# A fitted model's guesses for possibly hypothetical materials (not first-principles results)

ML-r²SCAN gives the (1 1 0) face of Ho3GaO6 [Cmc21] (remark: 4f levels left out) an ionization energy of 5.63 eV.